Output of a DFT surrogate for possibly hypothetical materials (not first-principles results)

## Ti2PdNb (space group Imma)
ML-r2SCAN results
energy of formation: -0.30 eV/atom

## rhombohedral Ba3W2O9 (01-12) covered by cubic NiSi2 (111)
ML-r2SCAN+rVV10 results
remark: this method failed a lab check
work of separation: 0.70 J/m²

## Cs2Bi2ZnSe5 (space group Pnma)
ML-HSE06 results
estimated band gap: 1.91 eV

## MoB on AlAs(001)
ML-r2SCAN results
interface energy: 2.04 J/m²

## amorphous Co-B-Ta (26 at.% B and 14 at.% Ta, balance Co)
ML-r2SCAN results
remark: a learned potential made the glass
density: 10.30 g/cm³

## CuGa2AsSe2 (space group I-4m2), (001) facet, from the bulk band edges
ML-r2SCAN results
ionization energy: 4.65 eV

## In2Si2GeBiTe7 (space group P1)
ML-r2SCAN results
electronic permittivity by r2SCAN: 12.0

## amorphous Al-C-N (36 at.% C and 18 at.% N, balance Al, 2.856 g/cc)
ML-r2SCAN results
remark: a learned potential made the glass
static dielectric constant: 12.4